Estimates, from a fitted model

AlMn6HoGe5 shows an ML-estimated elastic constant C44 of around 74 GPa. At ambient conditions the ML-estimated C44 of MgTe0.9As0.1 is 23 GPa.